Surrogate-model predictions for known or invented materials (not calculations):

K₆Cs₉H₁₀I₅ (P3̄m1, No. 164) by ML-r2SCAN+rVV10 → mean electron mass 0.67 electron masses
Al2GeSb2 (P-421m) by ML-r2SCAN meta-GGA → mean electron mass 0.28 electron masses